ML-DD-RSH-CAM predicts that an I dopant on a Te site in lead telluride (PbTe) [Fm-3m, #225] (remark: further charges may be stable) has a (+1/0) CTL above the VBM of 1.04 eV. ML-DFT-r2SCAN gives a neutral O vacancy in AgIn5Hf2(AuO3)8 [R-3, #148] (O-rich conditions) a formation energy of 2.04 eV. ML-DFT-r2SCAN gives manganese aluminum iron germanide (MnAl12Fe3Ge4) [P3m1, #156] a shear modulus of elasticity of 65 GPa. ML-DFT-PBEsol predicts that Ni7PtSi8 [P-1] has a shear modulus of elasticity of 87 GPa. ML-r²SCAN+rVV10 with HSE06 band edges predicts that Cu3Au(111) on YAlO3(010) has a Schottky barrier height for electrons of 4.21 eV. ML-DFT-PBEsol gives Ca12P5N2 [Fm-3m, #225] an estimated E_g of 0.00 eV. ML-DFT-r2SCAN predicts that AuSiO [C2, #5] has an estimated E_g of 0.00 eV. ML-DFT-PBEsol predicts that bismuth iron manganese oxide (Bi16FeMn15O56) [C2/m, #12] has an enthalpy of formation of -1.49 eV per atom. ML-DFT-r2SCAN gives Ruddlesden-Popper distrontium iridium tetroxide a bulk resistivity at room temperature of 60 μΩ cm. an ML model of a dielectric-dependent hybrid + SOC predicts that β-Ga2O3/β-AlIn0.25Ga0.75O3 on β-Al1.25In0.5Ga0.25O3(010) (remark: this method failed a lab check) has a band offset VBM(β-Ga2O3) − VBM(β-AlIn0.25Ga0.75O3) of 0.09 eV. ML-DFT-r2SCAN predicts that AgLiCdSiSe4 [I-4, #82] (calculated at 300 K) has a phonon thermal conductivity of the isotopically pure crystal of 1.31 W/m·K. ML-r²SCAN+U and HSE06 gives ZnNiGeO4 [P4122] a static ε_r of 9.2.